Machine-learning estimates, not calculations

We ran surrogate HSE06 on a complex of a Sc_Ga substitution and a Ni interstitial in wurtzite GaN (remark: shallow levels aren't counted) and found that its transition level below conduction band (+1/0) is 1.34 eV.